Estimates, from a fitted model

ML-estimated band gap [electronvolts]:
Ba0.62Mg0.38O (barium magnesium oxide): 5.05
Zn1.96Mn0.04NI: 2.93
MgSe6O13: 4.58
Nb1.8P0.2PdS6: 1.03
GaAs0.98P0.02: 1.43
Sb0.1P0.9 (No. 229): 0.55
Rb6Ho21S34Cl: 2.44
Rb0.2K0.8Nb3Te2O12: 3.51
La2Al2Ga3Co3O15: 2.27
Na2Ga2SiS6: 3.64
CaSrGeSe4: 2.38
Mg0.33Mn0.67SiN2: 3.71
Al0.1Sb1.9S0.3: 0.47
NdErP2O8: 7.74
K5S3 (potassium sulfide): 2.12
ZnTcO3 (zinc technetium oxide): 1.37